Task: estimate the ML-r²SCAN+rVV10 result for amorphous Si63Lu14P13K10 oxide (remark: a learned potential made the glass).
Answer: mass per unit volume 3.07 g cm⁻³

Task: estimate the ML-r2SCAN meta-GGA result for Ti₅₆Ta₄₄ metallic glass (remark: a learned potential made the glass).
Answer: mass per unit volume 9.95 g cm⁻³

Task: estimate the ML-r²SCAN+rVV10 result for a-Si₀.₅₉Ti₀.₃₆B₀.₀₅O₀.₆₇₉N₀.₈₆₄ (remark: a learned potential made the glass).
Answer: mass per unit volume 3.21 g cm⁻³

Task: estimate the ML-r²SCAN+rVV10 result for amorphous Y53Hf47 oxynitride with 50% N (remark: a learned potential made the glass).
Answer: mass per unit volume 7.29 g cm⁻³

Q: What does ML-r²SCAN+rVV10 give for amorphous Al38In18Se44 (remark: a learned potential made the glass)?
A: The mass per unit volume is 4.26 g cm⁻³.

Task: estimate the ML-r²SCAN+rVV10 result for amorphous 79.2ZnO-16.7WO₃-4.2In₂O₃ (mol%) (remark: a learned potential made the glass).
Answer: mass per unit volume 6.15 g cm⁻³

Q: What does ML-r²SCAN+rVV10 give for amorphous 26.7Al₂O₃-26In₂O₃-47.3SnO₂ (mol%) (remark: a learned potential made the glass)?
A: The mass per unit volume is 5.71 g cm⁻³.

Q: What does ML-r²SCAN+rVV10 give for a-Sr₀.₄₃Al₀.₂₉Ba₀.₂₈O₀.₈₉₁N₀.₁₇ (remark: a learned potential made the glass)?
A: The mass per unit volume is 4.56 g cm⁻³.